{"compound": "cubic Ba2Br3CMgS2", "space_group": "Fd-3m, No. 227", "method": "ML-DFT-r2SCAN", "remark": "without LO-TO splitting", "highest Γ-point phonon frequency [cm-1]": 1421}